Ge15SiO32 in P1, triclinic by ML-r²SCAN+U -> bulk modulus 216 GPa
Os (0001)–NaCl (110) interface by ML-r²SCAN+rVV10 with HSE06 band edges -> electron barrier 2.84 eV
Pb3SnTe4 in Pm-3m, cubic by ML-r²SCAN+rVV10 -> electron effective mass 0.162 electron masses
P21/m ZrS3 (001) with a Pm-3m ScPt3 (100) overlayer by ML-r²SCAN+rVV10 with HSE06 band edges (remark: this method failed a lab check) -> electron barrier 0.19 eV
RhNb/SiO2 interface by ML-r2SCAN meta-GGA (remark: a learned potential made the glass) -> unrelaxed work of separation 1.47 J/m²
Ba2CoBiO5 in P21, monoclinic by ML-r²SCAN+U -> hole mass 9.5 m_e
junction between In0.75Al0.1875Ga0.0625As and CdxMg1−xSe (x = 0.8125) (substrate: GaSb(110)) by ML-HSE06 + spin-orbit coupling (remark: this method failed a lab check) -> electron barrier from the first layer into the second 0.31 eV
Ni(111) on IrO2(100) (rutile structure) by ML-r²SCAN+rVV10 (remark: this method failed a lab check) -> work of separation 3.14 J/m²